Predictions of a model fitted to DFT:

Calculations on VGa3RhS8 (#164) with ML-r2SCAN+rVV10 yield a Drude plasma frequency of 0.72 eV.
With ML-r2SCAN, we obtain for YFe4As2 (#136) a Drude plasma frequency of 2.92 eV.